Learned estimates of DFT results for materials that may not exist (not first-principles results):

VIr3(100)/hexagonal boron nitride (0001) stack / ML-r2SCAN+rVV10 with HSE06 band edges (remark: this method failed a lab check) / Schottky barrier to the conduction band 2.65 eV
Fm-3m ThSe(100) on P42/mnm TiO2(100) / ML-r2SCAN+rVV10 with HSE06 band edges (remark: this method failed a lab check) / Schottky barrier to the conduction band 0.43 eV
Pm-3n Nb3Pt(100) on R-3c AlF3(10-14) / ML-r2SCAN+rVV10 with HSE06 band edges (remark: this method failed a lab check) / Schottky barrier to the conduction band 3.17 eV
P63/mmc Ti2InN(0001) on I-42d AgGaS2(110) / ML-r2SCAN+rVV10 with HSE06 band edges (remark: this method failed a lab check) / Schottky barrier to the conduction band 0.28 eV